ML estimates for known or invented materials:

- monoclinic MnH4N2 (Pm): ML-r2SCAN (remark: without LO-TO splitting) highest optical phonon frequency at Γ 3580 1/cm